Estimates for ideal, clean interfaces

At the ML-r2SCAN+rVV10 level, Cmc21 Ag2GeS3(010) on Pbam Ca2SnO4(010) shows a W_sep of 1.1 J m⁻². At the ML-r2SCAN+rVV10 level, P42/mnm V8N(110) on P63/mmc Tm(0001) shows a W_sep of 3.4 J m⁻². At the ML-r2SCAN+rVV10 level, Pm-3m TmIn3(100) on P63/m Nb3Se4(10-10) shows a W_sep of 1.5 J m⁻². At the ML-r2SCAN+rVV10 level, C-terminated WC(0001) covered by Be(0001) (remark: this method has passed no lab check, and failed one on pairs that react) shows a W_sep of 6 J m⁻². According to ML-r2SCAN+rVV10, orthorhombic Ge₂ON₂(100) with a trigonal HfTe₂(0001) overlayer (remark: this method failed a lab check: work of separation) has a W_sep of 0.4 J m⁻². At the ML-r2SCAN+rVV10 level, hexagonal BaAl₂O₄(0001) with a trigonal Mg₃Sb₂(0001) overlayer shows a W_sep of 1.6 J m⁻². At the ML-r2SCAN+rVV10 level, trigonal Co₂AlSi₂(011̄1) with a cubic InTe(111) overlayer shows a W_sep of 1.3 J m⁻². According to ML-r2SCAN+rVV10, cubic FeNi₃(111) with a monoclinic MoO₂(101̄) overlayer has a W_sep of 2 J m⁻².